ML-r2SCAN gives AgRbF₃ (space group I4/mcm) a bulk modulus of 53 GPa.
ML-r2SCAN gives Mo₄Sn₃ZrSr₂₈O₄₂ (space group Pm3̄m) a shear modulus of 58 GPa.
ML-r²SCAN with HSE06 band edges gives Pb on the Ga site in Ti₄Ga₂O₁₁ (space group C2/c) (in the growth that favours it most) (remark: further charges may be stable) a formation energy with Fermi level in mid gap of 1.7 eV.
ML-r2SCAN gives a neutral S monovacancy in Al₂Tl₂Te₃S (space group C2) (S-rich) a formation energy of 3.2 eV.
ML-r2SCAN gives a neutral O monovacancy in TiSr₄O₆ (space group R3̄c) (O-rich) a formation energy of 6.5 eV.
ML-r2SCAN predicts that ZrBa₂S₄ (space group P4₂/ncm) has a mean lattice thermal conductivity with one isotope of each element at 300 K by the Boltzmann equation in r2SCAN of 1.1 W/(m K).
ML-HSE06 gives the (112̄0) surface plane of Tl₂K₃Cl₉ (space group R3̄c) (from the bulk band edges) an ionization energy of 7.6 eV.
ML-r2SCAN predicts that the (110) surface plane of Pd₂GdCaAs₂ (space group Pmn2₁) has a surface energy of 1.0 J/m².
ML-r²SCAN+rVV10 with HSE06 band edges gives an As-on-Al antisite defect in Al₂Cs₃As₃ (space group P2₁/m) (remark: further charges may be stable) a transition level above valence band (+1/0) of 0.4 eV.
ML-r2SCAN gives the (102) surface plane of Ta₇Si (space group P2₁/m) a surface energy of 2.7 J/m².
ML-r²SCAN+rVV10 with HSE06 band edges predicts that OsAl₂(001) [I4/mmm]/SiC₂N₄(100) [Pn3̄m] has a valence offset (film less substrate) of 2.4 eV.
ML-r2SCAN gives Ta6Re4Au (space group I4/mmm) a predicted band gap of 0.0 eV.
ML-r²SCAN+rVV10 gives SnMgNaKSe₄ (space group P4̄2c) an electron effective mass of 0.4 electron masses.
ML-HSE06 with spin–orbit coupling gives In0.875Ga0.125As/Zn0.375Cd0.1875Mg0.4375S0.4375Se0.5625 on InAs(110) (remark: this method failed a lab check) a hole barrier from the first layer into the second of 1.2 eV.
an ML model of the study of a defect (r²SCAN+rVV10, against HSE06's band edges) predicts that Ni on the Sb site in CaSb₄Te₇ (space group P3̄m1) (remark: further charges may be stable) has a defect's formation energy in mid-gap, under the growth that favours it of 0.6 eV.
ML-r²SCAN+rVV10 gives NaSiAs glass (atomic ratio Na:Si:As = 24:64:12) (remark: a learned potential made the glass) a density of 3.0 g/cm³.